Within an ML model of the study of a defect (r2SCAN, against HSE06's band edges, with one trapped carrier's self-interaction removed), tungsten incorporated on the tantalum sublattice (W_Ta) in alumotantite (TaAlO₄) (remark: further charges may be stable) is found to have a defect formation energy for a midgap Fermi level, minimized over the allowed atomic chemical potentials of -0.19 eV.

Within ML-r2SCAN, ordered BeSn₀.₅Si₀.₅N₂ (space group Pc, No. 7) is found to have a G of 134 GPa.

A (001)-oriented surface of AuCoLa₂C (space group P4/mmm, No. 123) was studied in ML-r2SCAN, where its surface formation energy equals 1.21 J m-2.

URb₂F₆ (space group Cmcm, No. 63) was studied in ML-HSE06, where its clamped-ion dielectric permittivity ε(∞) equals 2.23.

Within ML-r2SCAN+rVV10, Ba₂GeBiAs (space group Imm2, No. 44) (remark: without LO-TO splitting) is found to have a top zone-centre optical mode of 207 cm⁻¹.

Within ML-r2SCAN, a ZrZn₂/ZnO(101̄0) Schottky junction is found to have an interfacial energy per unit area (γ_int) of -0.62 J m-2.

Within an ML model of a dielectric-dependent hybrid + spin-orbit coupling, SrHfO₃/LaInO₃, (001) orientation, at the in-plane lattice constant of Y₀.₅Bi₀.₅ScO₃ (remark: this method failed a lab check) is found to have a conduction band discontinuity ΔE_c (positive if higher in LaInO₃) of -0.74 eV.

Within ML-r2SCAN, a dilute Al solute in Mn (space group I-43m) is found to have an enthalpy of dissolution of the solute from its elemental form of -0.81 eV.

Within an ML model of a learned potential, a-Y₀.₄₁La₀.₂₇Ta₀.₁₇Si₀.₁₅O₁.₇₄₅ is found to have a density (d) of 5.70 g/cc.

Sb/Ge site exchange in Cu₂Ba₂Ge₃Sb₆ (space group C2/m, No. 12) (charge: 0) was studied in ML-r2SCAN+rVV10, where its swap energy ΔE_swap for two nearby atoms equals 0.56 eV.

Within ML-r2SCAN+rVV10, P6/mmm YCu5(10-10) on Cmce BaSiN2(010) (remark: this method failed a lab check) is found to have a work of separation (WoS) of 1.09 J m-2.

Rh₂Ca₃Si₄ (space group C2/m, No. 12) was studied in ML-r2SCAN, where its estimated band gap equals 0.00 eV.

Within ML-r2SCAN, the (113) surface of RuCu3Zn4 (space group P4/mmm) is found to have a surface formation energy of 1.55 J m-2.

Within ML-r2SCAN+rVV10 with HSE06 band edges, manganese incorporated on the chromium sublattice (Mn_Cr) in Cr₇YLi₈Sr₄Se₂₀ (space group Cmme, No. 67) (remark: further charges may be stable) is found to have a donor level (+/0) above E_v of 0.37 eV.

Within ML-r2SCAN and r2SCAN+rVV10, MgY₂Sm₂Te₇ (space group P1, No. 1) is found to have a static k value of 18.3.

a-Si₀.₉₄Ca₀.₀₆OxNy (N/(N+O) = 0.39) was studied in ML-r2SCAN with HSE06's shift (remark: a learned potential made the glass; this method failed a lab check), where its estimated Tauc gap energy E_T equals 5.30 eV.

Within ML-r2SCAN, In₅Rh₆Ga (space group P6̄m2, No. 187) is found to have a G of 62 GPa.

Within ML-r2SCAN+U, a (101̄)-oriented surface of FeZn₂SbO₆ (space group P2₁/c, No. 14) (from the bulk band edges) is found to have an ionization potential (IP) of 7.07 eV.

TcNaKBr₆ (space group P1, No. 1) was studied in ML-r2SCAN+rVV10, where its electron effective mass equals 7.7 m₀.

Within ML-r2SCAN+rVV10, amorphous Si64Ti15P15W6 oxide (remark: a learned potential made the glass) is found to have a formation energy E_f of -2.84 eV atom⁻¹.

Within ML-r2SCAN, Ca₅ZnFe₄C₁₄O₄₀ (space group P1̄, No. 2) is found to have a bulk modulus K of 67 GPa.

Ba₉Y₃TeAu₃Se₈ (space group P3̄m1, No. 164) was studied in ML-r2SCAN+rVV10, where its estimated band gap equals 0.00 eV.

Within ML-r2SCAN+rVV10, a (100)-oriented surface of BiAgLiAsS₄ (space group Pc, No. 7) is found to have a surface formation energy of 0.41 J m-2.

Within ML-r2SCAN, a (112̄0)-oriented surface of ordered Ta₃Sn₀.₂₅Ge₀.₇₅ (space group R3̄c, No. 167) is found to have a surface formation energy of 2.18 J m-2.